Crystal, Space group, Theory, Result
Os4ZnGa6Ge, P2, ML-r2SCAN meta-GGA, ion-clamped dielectric constant (r²SCAN) 21.9
CsCeSe2, R-3m, ML-r2SCAN+rVV10 and HSE06, high-frequency dielectric constant 4.54